FeCe3Ti4O12 (iron cerium titanium oxide) (Cm, #8) was studied in ML-r2SCAN+rVV10, where its min(E_non-FM) − E_FM equals -3 meV per magnetic atom.